A fitted model's guesses for materials that may not exist (not simulated directly)

compound; symmetry; functional; first (lowest) plasmon energy [eV]
Sn₃Al₅ intermetallic; Pmm2; ML-r²SCAN; 15
SrPtSn₂ intermetallic; R3̄m; ML-r²SCAN; 12
Ti₃RuIn₂C₂ (titanium ruthenium indium carbide); P3m1; ML-r²SCAN; 14
Ag₃BiPo₂Pt₂; P4mm; ML-r²SCAN; 12